Rough figures, taken from calculations and perturbed at random

formula & system & method & remark & ε(-3/-5) referenced to the valence band edge [eV] \\
\hline
corundum (Al2O3) & C_Al-O_i complex & approximate HSE06 & some electrons of C_Al–O_i(-5) may be the host's own; C_Al–O_i(-5) may not be converged & 6.99 \\